ML estimates for known or invented materials (not calculations).

Calculations on a neutral missing selenium atom (Va(Se)) in ordered VIn₁.₅Ga₁.₅Se₆ (space group Pc) (Se-rich limit) with ML-r2SCAN meta-GGA yield a defect formation energy of 1.91 eV.

Calculations on a neutral O vacancy in Cs3LiLa2Ta4Tl2O16 (space group R3) (O-rich) with ML-r2SCAN meta-GGA yield a defect formation energy of 5.76 eV.